Estimates for ideal, clean interfaces

| compound | theory | remark | work of interfacial separation [J m⁻²] |
|---|---|---|---|
| tetragonal Hf2Si(001) deposited on tetragonal NbP(001) | ML-estimated r2SCAN+rVV10 | - | 4.85 |
| orthorhombic SrSi6N8(100) deposited on trigonal CdAs2O6(10-10) | ML-estimated r2SCAN+rVV10 | - | 3.07 |
| orthorhombic YAlO3(100) deposited on zinc-blende ZnTe(110) | ML-estimated r2SCAN+rVV10 | - | 0.53 |
| body-centered tetragonal In(101) deposited on cubic ZrRu(110) | ML-estimated r2SCAN+rVV10 | - | 2.5 |
| Pm-3m ScPt(110) on Pnnm Ti2Se(100) | ML-estimated r2SCAN+rVV10 | - | 2.58 |
| Pm-3m NiAl(110) on Fd-3m LaPt2(110) | ML-estimated r2SCAN+rVV10 | - | 3.02 |
| hexagonal Sr(0001) deposited on hexagonal K3As(10-10) | ML-estimated r2SCAN+rVV10 | this method failed a lab check: work of separation | 0.33 |
| Fd-3m SrPd2(100) on Fm-3m KH(100) | ML-estimated r2SCAN+rVV10 | this method failed a lab check: work of separation | 1.12 |
| cubic CoSi2(110) deposited on ZrSi2-type HfGe2(021) | ML-estimated r2SCAN+rVV10 | - | 2.24 |
| fcc Pd(111) deposited on cubic NiAl(110) | ML-estimated r2SCAN+rVV10 | - | 4.12 |
| hexagonal Ru(10-10) deposited on marcasite-type OsSb2(010) | ML-estimated r2SCAN+rVV10 | this method failed a lab check: work of separation | 2.91 |
| delafossite PtCoO2(01-12) deposited on fcc Al(100) | ML-estimated r2SCAN+rVV10 | - | 2.97 |
| fcc Co(111) deposited on tetragonal CoPt(001) | ML-estimated r2SCAN+rVV10 | - | 4.79 |
| orthorhombic SrSn(001) deposited on cubic TbHg(100) | ML-estimated r2SCAN+rVV10 | - | 1.66 |
| orthorhombic CaTi2O4(001) deposited on cubic RbCl(100) | ML-estimated r2SCAN+rVV10 | this method failed a lab check: work of separation | 0.83 |
| Im-3m Nb(110) on Pm-3m Na3OCl(110) | ML-estimated r2SCAN+rVV10 | this method failed a lab check: work of separation | 1.25 |
| P-6m2 WC(10-10) on Pm-3m LuPd(100) | ML-estimated r2SCAN+rVV10 | - | 4.49 |
| rhombohedral LiPb(11-20) deposited on hexagonal PtSn(10-10) | ML-estimated r2SCAN+rVV10 | - | 1.27 |
| rhombohedral Bi2Se3(0001) deposited on hexagonal LaSeF(0001) | ML-estimated r2SCAN+rVV10 | - | 0.34 |
| TaN(11-20) (P-6m2) deposited on monoclinic LaTaO4(001) | ML-estimated r2SCAN+rVV10 | this method failed a lab check: work of separation | 1.72 |
| L12 ThRh3(100) deposited on rhombohedral LiCoO2(10-14) | ML-estimated r2SCAN+rVV10 | this method failed a lab check: work of separation | 2.41 |
| zinc-blende BeTe(110) deposited on tetragonal MgAs4(100) | ML-estimated r2SCAN+rVV10 | - | 0.58 |
| rock-salt TbAs(100) deposited on fcc Al(111) | ML-estimated r2SCAN+rVV10 | - | 1.16 |
| orthorhombic PdSi(101) deposited on CsCl-type LiTl(110) | ML-estimated r2SCAN+rVV10 | - | 1.83 |
| tetragonal Mo5Si3(101) deposited on hexagonal Ti3Se4(10-10) | ML-estimated r2SCAN+rVV10 | - | 2.43 |
| monoclinic Co2Al9(001) deposited on cubic RbF(100) | ML-estimated r2SCAN+rVV10 | this method failed a lab check: work of separation | 0.57 |
| bcc Mo(111) deposited on cubic K2O(111) | ML-estimated r2SCAN+rVV10 | this method failed a lab check: work of separation | 1.91 |
| L12 VIr3(100) deposited on rhombohedral Ca2PI(10-14) | ML-estimated r2SCAN+rVV10 | this method failed a lab check: work of separation | 2.1 |
| P4/nmm LaOBr(001) on F-43m ScAuSn(100) | ML-estimated r2SCAN+rVV10 | - | 0.34 |
| P63/mcm Ti5Si3(10-10) on R3m ZrCl2(0001) | ML-estimated r2SCAN+rVV10 | this method failed a lab check: work of separation | 0.62 |
| P6/mmm MgB2(10-11) on Pnma YF3(010) | ML-estimated r2SCAN+rVV10 | this method failed a lab check: work of separation | 0.77 |
| cubic V3Sb(110) deposited on cubic LaPt2(111) | ML-estimated r2SCAN+rVV10 | - | 3.55 |